Estimated by a model fitted to DFT

* C2/m Pt3Si(110) on P63/mmc Er(0001): ML-r2SCAN+rVV10 work of separation 4.53 J/m²
* I4/mmm In(101) on a Fd-3m MgAl2O4(110) substrate: ML-r2SCAN+rVV10 (remark: this method failed a lab check: work of separation) work of separation 0.67 J/m²